Surrogate-model predictions

Q: What does ML-predicted HSE06 give for a nearest-neighbor pair of interstitial cobalt and a V_N vacancy in wurtzite AlN?
A: The complex binding energy for total charge +1 is 1.61 eV.

Task: estimate the ML-estimated HSE06 result for interstitial Cu next to interstitial N in baddeleyite-type HfO2.
Answer: binding energy of the neutral pair 3.28 eV

Task: estimate the ML-estimated HSE06 result for O in place of one C atom next to substitutional Ti on the C sublattice in 4H-SiC.
Answer: pair binding energy at total charge +2 0.72 eV

Task: estimate the ML-predicted HSE06 result for a complex of the N interstitial and C at an interstitial site at nearest-neighbour separation in α-Al2O3.
Answer: complex binding energy, C_i(+4) + N_i(+1) → C_i–N_i(+5) -0.53 eV